{"formula": "tetragonal La2Hf2NbSbO11", "sg": "P4/mmm", "xc": "ML-r²SCAN", "remark": "without LO-TO splitting", "ω_max(Γ) [1/cm]": 830}
{"formula": "non-crystalline 32.3Ga2O3–29In2O3–27.4ZnO–11.3SnO2 (mol%)", "xc": "ML-r²SCAN", "remark": "a learned potential made the glass", "zero-frequency dielectric constant": 14}
{"formula": "tetragonal V(AsO4)F", "sg": "P4_1", "xc": "ML-r²SCAN+U+rVV10", "predicted Eg [eV]": 1.7}
{"formula": "In0.25Ga0.75As0.625Sb0.375/GaAs0.4375Sb0.5625 heterojunction, strained to InSb (110)", "xc": "ML-HSE06+SOC", "remark": "this method failed a lab check", "CBO (GaAs0.4375Sb0.5625 − In0.25Ga0.75As0.625Sb0.375) [eV]": 0.2}
{"formula": "rhombohedral GdAl3O6", "sg": "R-3", "case": "tantalum-on-oxygen substitution", "xc": "ML-r²SCAN with HSE06 band edges", "remark": "further charges may be stable", "E(1−/0) - E_VBM [eV]": 4.7}
{"formula": "fcc Ag", "case": "isolated Zn solute atom", "xc": "ML-r²SCAN", "heat of solution with respect to the pure elemental solute [eV]": -0.1}
{"formula": "TiNi3/Si (110) interface", "xc": "ML-r²SCAN with HSE06 band edges", "remark": "this method failed a lab check", "n-type Schottky barrier [eV]": 0.5}
{"formula": "ScSiSb", "sg": "P21/m", "xc": "ML-HSE", "predicted Eg [eV]": 0.0}